monoclinic Nd$_{3}$AsP$_{2}$O$_{11}$ (space group C2) by ML-DFT-r2SCAN => density-of-states mass of conduction electrons 2.8 mₑ
orthorhombic Sr$_{6}$InGaAg$_{8}$Sn$_{4}$ (space group Immm) by ML-DFT-r2SCAN => reflectance at 650 nm 56.6 %
monoclinic CuAgSe$_{3}$ (space group C2/c) by ML-DFT-r2SCAN => density of states at the Fermi level 0.355 per eV per atom
monoclinic Pd$_{4}$MnSi$_{2}$S$_{7}$ (space group C2) by ML-DFT-r2SCAN => elastic anisotropy (universal index) 1.23
monoclinic lanthanum(III) telluride (space group C2/m) by ML-r2SCAN and r2SCAN+rVV10 => electronic polarizability α$_{e}$ 32.9 Å³ per formula unit
rhombohedral Bi$_{2}$SeS$_{2}$ (space group R3m) by ML-r2SCAN+rVV10 shifted to the HSE06 gap => optical anisotropy Δn in the long-wavelength limit 0.242
tetragonal Co$_{5}$Te$_{2}$S$_{3}$O$_{20}$F$_{5}$ (space group I-4m2) by ML-r2SCAN+U => predicted bandgap volume deformation potential α$_{V}$ 1.46 eV
SnWO5 (space group C2/c) by ML-DFT-HSE06 => electronic polarizability α$_{e}$ 11.5 Å³ per formula unit
K3SbS4 (space group I-43m) by ML-DFT-HSE06 => optical birefringence 0.000
monoclinic NaSr$_{3}$(LiAsO$_{4}$)$_{2}$(AsO$_{4}$) (space group C2/c) by ML-DFT-r2SCAN => predicted bandgap volume deformation potential α$_{V}$ -3.80 eV
monoclinic Hf$_{3}$Zn$_{18}$Fe$_{13}$Ni$_{3}$ (space group C2/m) by ML-DFT-r2SCAN => atomisation energy per atom 3.34 eV per atom
MnSnSb2O8 (space group Cmmm) by ML-r2SCAN+U => bulk modulus B 186 GPa
HfMgAg (space group I4mm) by ML-DFT-r2SCAN => density ρ 8.72 g cm⁻³
hexagonal WSnSeS$_{3}$ (space group P-6m2) by ML-r2SCAN+rVV10 and r2SCAN => electron polaron binding energy 10 meV
triclinic SiVO$_{3}$ (space group P-1) by ML-r2SCAN+U => F$_{vib}$ including zero-point energy at 100 K 89.0 meV atom⁻¹
tetragonal Ta$_{2}$CoAu (space group P4mm) by ML-DFT-r2SCAN => unscreened intraband plasma energy 3.46 eV
tetragonal NaMg$_{3}$InTe$_{5}$ (space group I4cm) by ML-r2SCAN+rVV10 => magnetic moment 0.000 μB/atom
monoclinic Ti$_{2}$PdO$_{6}$ (space group P2$_{1}$/c) by ML-DFT-HSE06 => predicted direct gap E$_{g}$^dir 2.47 eV
monoclinic C$_{11}$H$_{15}$BINO$_{4}$ (space group P2$_{1}$) by ML-r2SCAN+rVV10 and r2SCAN => total infrared absorption intensity 8178 km/mol
cubic Mg$_{11}$Zr$_{11}$Ti$_{8}$PdAu (space group Pn-3) by ML-DFT-r2SCAN => imaginary part of the interband dielectric function at 3 eV 12.3
monoclinic Sr$_{3}$In$_{2}$Si$_{4}$ (space group Cm) by ML-DFT-r2SCAN => imaginary part of the interband dielectric function at 3 eV 17.2
trigonal Mg$_{2}$ZnAs$_{2}$ (space group P3m1) by ML-r2SCAN+rVV10 => density ρ 4.37 g cm⁻³
tetragonal DyPt2Ge2 (space group I4/mmm, #139) by ML-optB86b-vdW => density ρ 12.7 g cm⁻³
orthorhombic La$_{2}$GaSc$_{7}$ (space group Pmma) by ML-DFT-r2SCAN => ρλ product along the best axis 25.8 ×10⁻¹⁶ Ω m²
tetragonal Mn$_{4}$Nb$_{15}$Cr$_{6}$Au$_{5}$ (space group I-4m2) by ML-DFT-r2SCAN => absolute spin polarisation at the Fermi level 0.9 %
tetragonal Sc$_{2}$MnFO (space group P4/mmm) by ML-DFT-r2SCAN => perceptual lightness L* 71.1
TaV2MoO6 (space group R3) by ML-r2SCAN+U => compressional wave velocity 6.47 km/s
orthorhombic CrBOTi (space group Pmc2$_{1}$) by ML-DFT-r2SCAN => single-crystal elastic constant C33 353 GPa
germanium dioxide (100) [P4$_{2}$/mnm]/lanthanum yttrium oxide (001) [Pnma] heterojunction by ML-r2SCAN+rVV10 with HSE06 band edges => conduction-band edge of GeO$_{2}$ above that of LaYO$_{3}$ -2.97 eV
monoclinic La$_{2}$ZnS$_{4}$ (space group P2$_{1}$/m) by ML-DFT-r2SCAN => density-of-states mass of conduction electrons 0.56 mₑ
C10H12O4 (space group P3112) by ML-r2SCAN+rVV10 shifted to the HSE06 gap => theoretical maximum power conversion efficiency of a 0.5 μm thick solar cell from direct absorption 0.0 %
orthorhombic Y$_{6}$HfGa$_{3}$Cu$_{8}$Pt$_{10}$ (space group Amm2) by ML-DFT-r2SCAN => volume per atom 16.9 A^3/atom